Ba2LaCu5O6 [C2/m, no. 12], (100) surface plane, from the bulk band edges
functional: ML-DFT-HSE06
ionization potential: 4.11 eV

CsRbSn2P2 [P2/m, no. 10], (11-3) surface plane
functional: ML-DFT-r2SCAN
ionization potential: 2.94 eV

BaY2CoZn [P3m1]
functional: ML-DFT-r2SCAN
plasma frequency: 2.27 eV

stack of two TaCoTe3 monolayers
functional: ML-r²SCAN+rVV10
remark: this method failed a lab check
work of separation: 0.339 J/m²

YRh3Re2 [P6/mmm], Rh and Y on each other's sites, charge: 0
functional: ML-DFT-r2SCAN
energy to exchange two nearby atoms: 3.30 eV

La2ScGaO6 [I4/m, no. 87], (100) surface plane
functional: ML-DFT-r2SCAN
ionization potential: 6.08 eV

RaHo3Sb3H6Pt4 [F-43m, no. 216]
functional: ML-DFT-r2SCAN
hole mass: 0.55 m_e

Hf-terminated SrHfO3(010) with a Sb(0001) overlayer
functional: ML-r²SCAN+rVV10
remark: this method failed a lab check
work of separation: 0.43 J/m²